Estimated by a model fitted to DFT

When PbSe (111) grown on CaZn$_2$As$_2$ (10$\bar{1}$1) is calculated with ML-predicted r2SCAN+rVV10, the work of separation is 0.43 J/m².

When Ta$_2$N (0001) grown on Ti$_2$C (111) is calculated with ML-predicted r2SCAN+rVV10, the work of separation is 6.59 J/m².

When PdAs$_2$ (111) grown on hexagonal CdSe (0001)A is calculated with ML-predicted r2SCAN+rVV10 (remark: this method failed a lab check: work of separation), the work of separation is 1.02 J/m².

When trigonal GeO$_2$ (10$\bar{1}$1) grown on Sr$_4$As$_2$O (001) is calculated with ML-predicted r2SCAN+rVV10, the work of separation is 1.73 J/m².

We ran ML-predicted r2SCAN+rVV10 on Be (10$\bar{1}$1) grown on FePt (101) and found that its work of separation is 4.4 J/m².

When BaS$_3$ (100) grown on Y$_2$GeO$_5$ (10$\bar{1}$) is calculated with ML-predicted r2SCAN+rVV10, the work of separation is 0.64 J/m².

We ran ML-predicted r2SCAN+rVV10 on P-421c Pd4Se(001) on Fd-3m LaRu2(100) and found that its work of separation is 4.06 J/m².

When Fm-3m Pd(100) on R-3m MoB2(10-14) is calculated with ML-predicted r2SCAN+rVV10, the work of separation is 4.02 J/m².